Predictions of a model fitted to DFT for real and hypothetical materials (not first-principles results)

[ML-r2SCAN+rVV10] amorphous Si-Ta-B-La-O (cation ratio Si:Ta:B:La = 75:15:5:5) (remark: a learned potential made the glass): Young's modulus = 61 GPa